Surrogate-model predictions

According to ML-r²SCAN+rVV10, P3121 Te(10-10) on R-3m Al4C3(0001) has a work of separation of 0.43 J/m².
At the ML-r²SCAN+rVV10 level, tetragonal TaMoN(001) covered by L12 VIr3(100) shows a work of separation of 3.31 J/m².
According to ML-r²SCAN+rVV10, P4132 Mo3Al2C(100) on Im-3m W(100) has a work of separation of 6.48 J/m².
According to ML-r²SCAN+rVV10, half-Heusler LiZnN(110) covered by cubic CaO(100) has a work of separation of 1.41 J/m².
According to ML-r²SCAN+rVV10, cubic TiPtGe(110) covered by hexagonal Nb3Se4(10-10) (remark: this method failed a lab check: work of separation) has a work of separation of 1.73 J/m².
At the ML-r²SCAN+rVV10 level, Fm-3m Pd(100) on Pm-3m LuPd(110) shows a work of separation of 4.46 J/m².
At the ML-r²SCAN+rVV10 level, C2/c LuNbO4(110) on Pca21 ZrO2(210) shows a work of separation of 1.95 J/m².
According to ML-r²SCAN+rVV10, tetragonal SnO2(100) covered by orthorhombic SrSi6N8(010) has a work of separation of 2.75 J/m².